Values estimated by a neural network for real and hypothetical materials (not calculations)

We ran ML-rev-vdW-DF2 on Ag4Br4HgI6 (Pm) and found that its formation energy is -0.17 eV per atom.
We ran ML-r²SCAN on trivanadium tetrasulfide (C2/m) and found that its formation energy is -1.28 eV per atom.